Output of a DFT surrogate for real and hypothetical materials (not first-principles results).

We ran ML-HSE on the phosphorus vacancy in monoclinic lithium calcium zinc phosphide LiCa$_9$Zn$_6$P$_{14}$ [No. 6] (remark: further charges may be stable) and found that its acceptor ionization energy (0/-) is 0.52 eV.
We ran ML-HSE on interstitial H in Cu2WO4 [P-1] (remark: further charges may be stable) and found that its acceptor ionization energy (0/-) is 1.98 eV.